Learned estimates of DFT results for real and hypothetical materials:

crystal  method  remark  unrelaxed Wad [J/m2]
La3Sc/HfSiO4 interface  ML-r2SCAN meta-GGA  a learned potential made the glass  3.0
Sn3Si on amorphous Al2O3  ML-r2SCAN meta-GGA  a learned potential made the glass  0.6
Ag3Nb/ZrO2 interface  ML-r2SCAN meta-GGA  a learned potential made the glass  0.7
crystalline Ti3ZrC4/HfSiO4 interface, with 7 O/nm² at the interface  ML-r2SCAN meta-GGA  a learned potential made the glass  1.7
Ag3Ir/Al2O3 interface  ML-r2SCAN meta-GGA  a learned potential made the glass  0.6
Ni3Re/Al2O3 interface  ML-r2SCAN meta-GGA  a learned potential made the glass  1.5
Ir3Be/ZrO2 interface  ML-r2SCAN meta-GGA  a learned potential made the glass  2.7
Re3Y on amorphous SiO2  ML-r2SCAN meta-GGA  a learned potential made the glass  2.3